Estimates, from a fitted model

# ML-estimated band gap [electronvolts]; ML-estimated formation enthalpy [eV/atom]; ML-estimated total thermal conductivity [W/m·K]; ML-estimated melting temperature [K]
FeGa<sub>1.92</sub>Al<sub>1.08</sub> = 0.32 -0.25 5.0 1100
Li<sub>7</sub>Mg<sub>2</sub>O<sub>6</sub> = 6.78 -2.36 12 1700
Bi0.8Sb1.2O3 = 2.93 -1.39 1.5 1000
CuSb<sub>0.45</sub>Bi<sub>0.55</sub>S<sub>2</sub> = 1.15 -0.34 0.69 880
Ba<sub>3</sub>Bi<sub>4</sub>S<sub>9</sub> (Pnma, no. 62) = 1.25 -1.13 0.65 1300
Ag<sub>3</sub>SBr<sub>0.33</sub>I<sub>0.67</sub> = 1.00 -0.20 0.23 920
LaBi<sub>0.92</sub>Ga<sub>0.08</sub>Fe<sub>2</sub>O<sub>6</sub> = 2.13 -2.19 2.7 1600
Se<sub>4</sub>Te<sub>3</sub>Tm<sub>4</sub> = 1.07 -1.73 1.7 1700